According to ML-DFT (PBEsol), the Sc4PS3 (01-18) surface (space group R-3m, rhombohedral) has a surface formation energy of 0.71 J m⁻².